# A fitted model's guesses for real and hypothetical materials (not simulated directly)

When amorphous Ta37Zr34In29 oxide is calculated with ML-r2SCAN+rVV10 (remark: a learned potential made the glass), the Young's modulus E is 112 GPa.
When the (10-3) surface of BiGaSe3 (P21/m) (from the bulk band edges) is calculated with ML-HSE06, the ionization energy is 5.88 eV.
When amorphous SiO2/HfO2 with an oxide layer of 75% Ti and 25% U is calculated with ML-r²SCAN (remark: a learned potential made the glass; this method failed a lab check; the HfO2 is largely crystalline), the ΔVT is -0.181 V.
We ran ML-r²SCAN on Zr3Ir2Si7 (P2/m) and found that its free-carrier plasma frequency is 3.00 eV.
When KTl2BSe3 (P21/m) is calculated with ML-r2SCAN+rVV10, the electron effective mass m* is 0.50 m_0.
We ran ML-HSE06 on Rb3BO3 (R-3c) and found that its high-frequency dielectric constant is 2.47.
We ran ML-r²SCAN on TiAl2Ir (Pmma) and found that its shear modulus μ is 80 GPa.
We ran ML-r2SCAN+rVV10 on a-SiCaYOx (Si:Ca:Y = 70:17:13) (remark: a learned potential made the glass) and found that its density ρ is 2.86 g cm⁻³.
We ran ML-r²SCAN on a dilute Sr solute in Pd (Fm-3m) and found that its dissolution energy from the elemental solute is -0.58 eV.
When CoAl(110)/BaF2(111) is calculated with ML-r2SCAN+rVV10 with HSE06 band edges, the electron injection barrier is 3.04 eV.
We ran ML-r²SCAN on a crystalline Mo3Mg/a-Al2O3 gate stack (remark: a learned potential made the glass; this method failed a lab check) and found that its effective work function is 4.01 eV.
We ran ML-r2SCAN+rVV10 with HSE06 band edges on cubic Ge(110) covered by rhombohedral KPrO2(10-14), lattice match 2 (remark: 4f levels left out) and found that its valence band discontinuity ΔEv (positive if higher in KPrO2) is -2.28 eV.
We ran ML-r²SCAN on Zn2TiO4 (R32) (temperature: 300) and found that its lattice contribution to the thermal conductivity at 300 K (directional average, single isotope per element, r2SCAN + BTE) is 5.1 W m⁻¹ K⁻¹.
We ran ML-r²SCAN on Ba8NiZn2 (P2/m) and found that its free-carrier plasma frequency is 1.42 eV.
When a-Si-Ta-Sc-O-N (cation ratio Si:Ta:Sc = 50:42:8, N/(N+O) = 0.3) is calculated with an ML model of a learned potential, the density ρ is 5.00 g cm⁻³.
We ran ML-r²SCAN on the B3AlGe5 (021) surface (C2) and found that its surface energy is 1.38 J/m2.
We ran ML-HSE06 on SrCd2ZnSe4 (P222) and found that its high-frequency dielectric constant is 5.94.
When FeOBr (P2_1/m) is calculated with ML-r²SCAN, the electron effective mass m* is 6.2 m_0.
When the (01-12) surface of NaGe2NAl2 (P-3m1) is calculated with ML-r²SCAN, the vacuum work function is 3.78 eV.
We ran ML-r2SCAN with HSE06 band edges on PtTe on 4H-SiC(000-1) (remark: this method failed a lab check) and found that its electron injection barrier is 1.50 eV.
When the orthorhombic Cr3C2(001)/cubic AlAs(110) interface is calculated with ML-r2SCAN+rVV10 with HSE06 band edges (remark: this method failed a lab check), the electron injection barrier is 0.64 eV.
When BaHgBr4 (Pnna) is calculated with ML-r2SCAN+rVV10, the lattice contribution to the thermal conductivity at 300 K (directional average, single isotope per element, r2SCAN + BTE) is 0.34 W m⁻¹ K⁻¹.
When BaSe3 (P-42_1m) (at 300 K) is calculated with ML-r2SCAN+rVV10, the isotope-pure lattice thermal conductivity (LTC) is 1.30 W m⁻¹ K⁻¹.
When migration of the Ra vacancy in RaTi4O9 (I-43m) (ion charge: 2, path: the easiest) is calculated with ML-HSE06 on a learned potential's paths, the migration barrier Em is 1.81 eV.